Properties predicted by machine learning (not calculations):

Calculations on the (111) surface of Ba2Ca10Mg3Te5O30 (space group Fm-3m) with ML-DFT (r2SCAN) yield a predicted surface bandgap Eg of 2.7 eV.